Estimates, from a fitted model

Likewise, F2 Ho2 Si1 (P$\bar{3}$m1, trigonal) possesses an ML-estimated lattice constant c of 11.8 Å.